Machine-learning estimates, not calculations

Crystal	Theory	Remark	Work of separation W$_{sep}$ [J/m2]
ScSi(010)/cubic LaAlO$_{3}$(110)	ML-r2SCAN+rVV10	this method failed a lab check: work of separation	1.92